* amorphous AlSiSrOx (Al:Si:Sr = 59:23:18): an ML model of a learned potential mass density (ρ) 3.0 g/cc
* amorphous SiAlTiOx (Si:Al:Ti = 54:30:16): an ML model of a learned potential mass density (ρ) 2.5 g/cc
* amorphous Si67Al26Y7 oxide: an ML model of a learned potential mass density (ρ) 2.5 g/cc
* amorphous As–Sb–S (31 at.% As, 20 at.% Sb and 49 at.% S): an ML model of a learned potential mass density (ρ) 3.7 g/cc
* amorphous Y34Mg26Si21Ti19 oxide: an ML model of a learned potential mass density (ρ) 4.0 g/cc
* amorphous Ta–As–Te (18 at.% Ta, 10 at.% As and 72 at.% Te): an ML model of a learned potential mass density (ρ) 5.6 g/cc
* amorphous Ge–Sb–Se–S (34 at.% Ge, 29 at.% Sb, 6 at.% Se and 31 at.% S): an ML model of a learned potential mass density (ρ) 4.5 g/cc
* amorphous La69Sb31 oxynitride with 19% N: an ML model of a learned potential mass density (ρ) 5.7 g/cc
* amorphous Si80La14Al6 oxide: an ML model of a learned potential mass density (ρ) 2.8 g/cc
* amorphous Ga–Sb–Te (56 at.% Ga, 11 at.% Sb and 33 at.% Te): an ML model of a learned potential mass density (ρ) 5.2 g/cc
* amorphous Ta51Si40Ce9 oxide: an ML model of a learned potential mass density (ρ) 4.8 g/cc
* amorphous Ta-Al-Si-O-N (cation ratio Ta:Al:Si = 40:30:30, N/(N+O) = 0.4): an ML model of a learned potential mass density (ρ) 5.3 g/cc